# Properties predicted by machine learning for known or invented materials

- TbBi2O4Cl (P4/mmm): ML-HSE06 hybrid DFT electronic permittivity 4.88
- InB3TeSe6S (P-1): ML-r2SCAN meta-GGA electronic permittivity 7.16
- Cs5SnP3 (C2/m): ML-r2SCAN meta-GGA electronic permittivity by r2SCAN 5.88
- Mg4Sc3Ti2Mo2IO18 (P-1): ML-r2SCAN and HSE06 electronic permittivity 4.18
- RhVS3 (P21/c): ML-r2SCAN meta-GGA electronic permittivity by r2SCAN 19.4
- CaSc2AlAg2Cl13 (R3m): ML-r2SCAN and r2SCAN+rVV10 electronic permittivity 3.08
- SnMoO5 (P-1): ML-r2SCAN meta-GGA electronic permittivity 4.84
- ZrTi7Sn7GeSe32 (P2): ML-r2SCAN and r2SCAN+rVV10 electronic permittivity 10.9